Calculated results with some random noise added

With approximate hybrid DFT (HSE06), we obtain for Al$_\text{Hf}$-Ba$_\text{Hf}$ in monoclinic hafnium oxide an E$_{b}$ (Al$_\text{Hf}$ (q = -1) + Ba$_\text{Hf}$ (q = -2) -> (Al$_\text{Hf}$-Ba$_\text{Hf}$) (q = -3), positive means attraction) of 0.66 eV.
With approximate hybrid DFT (HSE06), we obtain for F$_\text{O}$-Sn$_\text{Si}$ in low quartz (silica) (remark: the host may rearrange around F_O(0)) an E$_{b}$ (F$_\text{O}$ (q = 0) + Sn$_\text{Si}$ (q = 0) -> (F$_\text{O}$-Sn$_\text{Si}$) (q = 0), positive means attraction) of 2.4 eV.
Calculations on Be$_\text{Ga}$-Be$_\text{Ga}$ in β-gallium oxide with approximate hybrid DFT (HSE06) (remark: the host may rearrange around Be_Ga–Be_Ga(+1)) yield an E$_{b}$ (Be$_\text{Ga}$ (q = 0) + Be$_\text{Ga}$ (q = +1) -> (Be$_\text{Ga}$-Be$_\text{Ga}$) (q = +1), positive means attraction) of 0.31 eV.
With approximate hybrid DFT (HSE06), we obtain for Zn$_\text{Al}$-V$_\text{Al}$ in α-alumina (space group R-3c) (remark: Zn_Al–v_Al(0) can rearrange into a lower defect; Zn_Al–v_Al can rearrange into a lower defect; v_Al can rearrange into a lower defect) an E$_{b}$ (neutral pair from neutral constituents, positive means attraction) of 0.8 eV.
With approximate hybrid DFT (HSE06), we obtain for Si$_\text{In}$-V$_\text{In}$ in InP (indium phosphide) (remark: Si_In–v_In(+1) can rearrange into a lower defect; the host may rearrange around Si_In–v_In(+1); Si_In–v_In can rearrange into a lower defect; v_In(0) can rearrange into a lower defect; the host may rearrange around v_In(0); v_In can rearrange into a lower defect) an E$_{b}$ (Fermi level at the valence band maximum, positive means attraction) of 0 eV.
Calculations on V$_\text{Zn}$-H$_\text{i}$ in ZnTe (zinc telluride) with approximate hybrid DFT (HSE06) yield an E$_{b}$ (V$_\text{Zn}$ (q = -2) + H$_\text{i}$ (q = +1) -> (V$_\text{Zn}$-H$_\text{i}$) (q = -1), positive means attraction) of 1.14 eV.
With approximate hybrid DFT (HSE06), we obtain for Ga$_\text{Sb}$-H$_\text{i}$ in GaSb (gallium antimonide) (remark: the host may rearrange around H_i(-1)) an E$_{b}$ (Fermi level at the conduction band minimum, positive means attraction) of 1.07 eV.
Calculations on Zn on Cu's site next to Zn on Cu's site in Cu2O (space group Pn-3m) with approximate hybrid DFT (HSE06) (remark: the host may rearrange around Zn_Cu–Zn_Cu(-1)) yield an E$_{b}$ (Zn$_\text{Cu}$ (q = -1) + Zn$_\text{Cu}$ (q = 0) -> (Zn$_\text{Cu}$-Zn$_\text{Cu}$) (q = -1), positive means attraction) of 0.91 eV.